Machine-learning estimates (not simulated directly)

When orthorhombic VNi5Ir3Pt3 in Immm is calculated with ML-DFT (r2SCAN), the E_coh is 5.69 eV per atom. We ran ML-DFT (r2SCAN) on tetragonal O3Ru5B2 in P4/mbm (remark: probably metallic, and in good metals electrons carry most of the heat) and found that its minimum lattice contribution to the thermal conductivity is 1.65 W/m-K.